Estimates for ideal, clean interfaces

Task: estimate the ML-estimated r²SCAN+rVV10 result for Pm-3n Nb3Au(100) on C2/m ZnV2O6(001) (remark: this method failed a lab check: work of separation).
Answer: W_sep 2.65 J/m²

Task: estimate the ML-estimated r²SCAN+rVV10 result for the calcium(111)–zirconium monosilicide (210) (FeB structure) interface (remark: this method has passed no lab check, and failed one on pairs that react).
Answer: W_sep 1.8 J/m²